Machine-learning estimates, not calculations

compound & theory & remark & work of separation (WoS) [J/m^2] \\
\hline
MgAl$_{2}$O$_{4}$(110) (Fd$\bar{3}$m) grown on InS(100) (Pnnm) & ML-r2SCAN+rVV10 & - & 0.57 \\
CaNb$_{2}$O$_{6}$(010) (Pbcn) grown on HfO$_{2}$(100) (P4$_{2}$/nmc) & ML-r2SCAN+rVV10 & - & 1.91 \\
Fm-3m Rb2Se(110) on F-43m BAs(110) & ML-r2SCAN+rVV10 & - & 0.64 \\
WSi$_{2}$(101) (I4/mmm) grown on Cu(110) (Fm$\bar{3}$m) & ML-r2SCAN+rVV10 & - & 3.22 \\
Im-3m K(110) on Cmc21 MoP2(021) & ML-r2SCAN+rVV10 & - & 1.03 \\
Nb(111) (Im$\bar{3}$m) grown on Sr$_{2}$Si(010) (Pnma) & ML-r2SCAN+rVV10 & this method failed a lab check: work of separation & 2.29 \\
I-42m Cu2CdGeTe4(110) on Pn-3m Cu2O(110) & ML-r2SCAN+rVV10 & - & 1.27 \\
Sc$_{3}$InN(110) (Pm$\bar{3}$m) grown on SnO$_{2}$(101) (P4$_{2}$/mnm) & ML-r2SCAN+rVV10 & this method failed a lab check: work of separation & 4 \\
Pmmn Cu3Sn(100) on Pm-3m ThTe(110) & ML-r2SCAN+rVV10 & - & 1.69 \\
Al(110) (Fm$\bar{3}$m) grown on SrNiF$_{6}$(11$\bar{2}$0) (R$\bar{3}$m) & ML-r2SCAN+rVV10 & this method failed a lab check: work of separation & 3.7 \\
La(111) (Fm$\bar{3}$m) grown on Zr$_{3}$AlN(001) (Cmcm) & ML-r2SCAN+rVV10 & - & 2.39 \\
Fd-3m LiGa(100) on I4/m Ta4N5(001) & ML-r2SCAN+rVV10 & - & 1.89 \\
Im-3m Ta(100) on Fm-3m NdSe(100) & ML-r2SCAN+rVV10 & - & 2.01 \\
I4/mcm W2B(001) on I4/mmm TiAl3(001) & ML-r2SCAN+rVV10 & - & 5.56 \\
Sr(0001) (P6$_{3}$/mmc) grown on VB(010) (Cmcm) & ML-r2SCAN+rVV10 & - & 2.2 \\
GaF$_{3}$(11$\bar{2}$0) (R$\bar{3}$c) grown on SrCl$_{2}$(111) (Fm$\bar{3}$m) & ML-r2SCAN+rVV10 & - & 0.51 \\
Cu$_{3}$Au(111) (Pm$\bar{3}$m) grown on LaBr$_{3}$(10$\bar{1}$0) (P6$_{3}$/m) & ML-r2SCAN+rVV10 & this method failed a lab check: work of separation & 0.44 \\
NiAl(110) (Pm$\bar{3}$m) grown on PtCoO$_{2}$(01$\bar{1}$2) (R$\bar{3}$m) & ML-r2SCAN+rVV10 & - & 2.68 \\
CoSi$_{2}$(111) (Fm$\bar{3}$m) grown on YB$_{6}$(111) (Pm$\bar{3}$m) & ML-r2SCAN+rVV10 & - & 2.21 \\
CaS(100) (Fm$\bar{3}$m) grown on Ag$_{2}$ZnSnS$_{4}$(001) (I$\bar{4}$2m) & ML-r2SCAN+rVV10 & - & 0.77 \\
Pnnm RuSb2(110) on P42/nmc HfO2(100) & ML-r2SCAN+rVV10 & - & 0.7 \\
Fm-3m Pt(111) on F-43m BeTe(110) & ML-r2SCAN+rVV10 & this method failed a lab check: work of separation & 1.98 \\
CuGaTe$_{2}$(110) (I$\bar{4}$2d) grown on K$_{2}$S(110) (Fm$\bar{3}$m) & ML-r2SCAN+rVV10 & - & 0.49 \\
TaSe$_{3}$(001) (P2$_{1}$/m) grown on WTe$_{2}$(001) (Pmn2$_{1}$) & ML-r2SCAN+rVV10 & - & 0.3 \\
NdZn(100) (Pm$\bar{3}$m) grown on LaCu$_{2}$(0001) (P6/mmm) & ML-r2SCAN+rVV10 & - & 2.66 \\
Cu$_{2}$O(110) (Pn$\bar{3}$m) grown on ZrCoBi(100) (F$\bar{4}$3m) & ML-r2SCAN+rVV10 & - & 2.13 \\
Ca(111) (Fm$\bar{3}$m) grown on Au(100) (Fm$\bar{3}$m) & ML-r2SCAN+rVV10 & - & 2.66 \\
NiSi(001) (Pnma) grown on ZrTe(10$\bar{1}$1) (P$\bar{6}$m2) & ML-r2SCAN+rVV10 & - & 2.68 \\
CaAg(001) (Cmcm) grown on BiAlO$_{3}$(11$\bar{2}$0) (R3c) & ML-r2SCAN+rVV10 & this method failed a lab check: work of separation & 2.54 \\
Pt$_{3}$Te$_{4}$(0001) (R$\bar{3}$m) grown on BaCu$_{2}$S$_{2}$(101) (Pnma) & ML-r2SCAN+rVV10 & this method failed a lab check: work of separation & 0.54 \\
TaC(100) (Fm$\bar{3}$m) grown on ZnSb$_{2}$O$_{6}$(100) (P4$_{2}$/mnm) & ML-r2SCAN+rVV10 & this method failed a lab check: work of separation & 2.35 \\
MgPd(100) (Pm$\bar{3}$m) grown on Er(0001) (P6$_{3}$/mmc) & ML-r2SCAN+rVV10 & - & 3.55 \\